Values estimated by a neural network (not calculations):

When a dilute Ag solute in Zr [P6/mmm] is calculated with ML-r2SCAN meta-GGA, the heat of solution from its element is 0.3 eV.
We ran ML-r2SCAN meta-GGA on the amorphous SiO2/HfO2 interface modified by an oxide layer of 75 at.% Ra and 25 at.% Nb on a cation basis (remark: a learned potential made the glass; this method failed a lab check; the HfO2 is largely crystalline) and found that its threshold shift is -0.99 V.
When Na2BeBi5NO12 [P-1, triclinic] is calculated with ML-r2SCAN meta-GGA, the predicted band gap is 2.8 eV.
When amorphous Zr78Fe22 oxide is calculated with ML-r2SCAN with HSE06's shift (remark: a learned potential made the glass; this method failed a lab check), the predicted Tauc gap is 4.4 eV.
When Mg2HgSe2O [P-1, triclinic] is calculated with ML-r2SCAN meta-GGA, the electronic permittivity is 5.7.
We ran ML-r2SCAN meta-GGA on a (100)-oriented surface of ytterbium niobate [I4_1/amd, tetragonal] (from the bulk band edges) and found that its ionization potential is 7.6 eV.
We ran ML-r2SCAN meta-GGA on crystalline Mo3RhN4 on a-Al2O3, interfacial oxygen 7 nm⁻² (remark: a learned potential made the glass; this method failed a lab check) and found that its effective work function is 6.0 eV.
When Na2Ge2Se5 [Cmcm] is calculated with ML-r2SCAN+rVV10, the formation energy is -0.7 eV/atom.
We ran ML-GW (G₀W₀@r2SCAN) on SrZn3O4 [P-62c, hexagonal] and found that its predicted band gap is 3.3 eV.
We ran ML-r2SCAN with HSE06 band edges on a HfPd3/SiGe (001) Schottky junction (remark: this method failed a lab check) and found that its electron barrier is 0.7 eV.
When Rh2HfSn [Cmcm, orthorhombic] is calculated with ML-r2SCAN meta-GGA, the predicted band gap is 0.0 eV.
We ran ML-r2SCAN+rVV10 with HSE06 band edges on the interface between Ca (001) and LiNbO3 (11−20) and found that its electron barrier is 0.4 eV.
We ran ML-r2SCAN+rVV10 on SrSn2As2 (0001) on Cu (110), coincidence cell 2 (remark: this method failed a lab check) and found that its work of separation is 1.5 J/m².
We ran ML-r2SCAN meta-GGA on YPd3 on Ga2AsP(001) and found that its interface energy is 0.3 J/m².
We ran ML-r2SCAN with HSE06 band edges on the Ag_Mg defect in magnesium silicon phosphide [I-42d, tetragonal] (optimal growth conditions for forming the defect) (remark: further charges may be stable) and found that its formation energy with Fermi level in mid gap is 0.8 eV.
When Si55N20C13H12 glass (mass density 2.058 g cm⁻³) is calculated with ML-r2SCAN+rVV10 (remark: a learned potential made the glass), the Young's modulus is 101 GPa.
When Ge0.9Al0.08Nb0.02O1.482N0.325 glass is calculated with ML-r2SCAN+rVV10 (remark: a learned potential made the glass), the density is 4.0 g/cm³.
When ZrPtGe (001) on Cu2O (110) is calculated with ML-r2SCAN+rVV10 (remark: this method failed a lab check), the work of separation is 2.7 J/m².
We ran ML-HSE06 hybrid DFT on amorphous Al75Si17La8 oxynitride with 23% N (remark: a learned potential made the glass) and found that its predicted gap with tail states is 4.3 eV.
We ran ML-r2SCAN meta-GGA on strontium pyrotantalate [C2/m, monoclinic] (temperature: 300 K) and found that its isotopically pure lattice thermal conductivity is 4 W/(m K).
When the neutral Va_I defect in TbBiI3 [R3m, rhombohedral] (I-rich growth conditions) is calculated with ML-r2SCAN+rVV10, the formation energy is 2.7 eV.
We ran ML-r2SCAN meta-GGA on WTa on amorphous ZrO2 (remark: a learned potential made the glass; this method failed a lab check) and found that its effective work function is 4.0 eV.
When bilayer FeCl2 is calculated with ML-r2SCAN+rVV10 (remark: this method failed a lab check), the work of separation is 0.21 J/m².
We ran ML-r2SCAN meta-GGA on AlTl on amorphous ZrO2 (remark: a learned potential made the glass; this method failed a lab check) and found that its effective work function is 3.7 eV.